Machine-learning estimates, not calculations

compound, theory, remark, interfacial work of separation [J/m²]
P21/m ZrS3(001) on R-3m B(11-20), ML-estimated r2SCAN+rVV10, -, 1.9
hexagonal Hf5Ge3 (10-10)/tetragonal InGaP2 (112) [zincblende (110)], ML-estimated r2SCAN+rVV10, this method failed a lab check: work of separation, 2.7
P-6c2 BaTiSi3O9(0001) on R-3m Ba2NF(0001), ML-estimated r2SCAN+rVV10, -, 1.4
orthorhombic BaPd (010)/rhombohedral lithium niobate (11-20), ML-estimated r2SCAN+rVV10, this method failed a lab check: work of separation, 1.2
fcc rhodium (110)/cubic xenon (111), ML-estimated r2SCAN+rVV10, this method failed a lab check: work of separation, 0.4
fcc platinum (111)/WC-type molybdenum phosphide (10-11), ML-estimated r2SCAN+rVV10, -, 4.2
tetragonal dihafnium silicide (211)/rhombohedral indium monoselenide (0001), ML-estimated r2SCAN+rVV10, this method failed a lab check: work of separation, 1.3
oP10-CrB4 (100)/hexagonal barium nickelate (10-10), ML-estimated r2SCAN+rVV10, this method failed a lab check: work of separation, 3